tetragonal CdAs2(100) on rhombohedral Ga2O3(0001) by ML-r²SCAN+rVV10 with HSE06 band edges => VBO (film relative to the substrate) 2.87 eV